Learned estimates of DFT results for possibly hypothetical materials (not simulated directly):

ScCl3 (R-3) | ML-r2SCAN+rVV10 | shear-wave speed c_s 1.96 km/s
BOH (Cmc21) | ML-r2SCAN meta-GGA | maximum effective transverse piezoelectric coefficient e_31,f 0.255 C/m2
SrIr2Sn5 (Immm) | ML-r2SCAN meta-GGA | real part of the dielectric function at 633 nm 0.6
Sr4Ni2WMoO12 (P4/m), at 300 kelvin | ML-r2SCAN meta-GGA | volumetric specific heat at constant volume 2.71 MJ/(m³ K)